Estimates for ideal, clean interfaces

a B2 TbMg(110)/orthorhombic ScSi(010) stack was studied in ML-r²SCAN+rVV10, where its work of separation equals 1.88 J/m².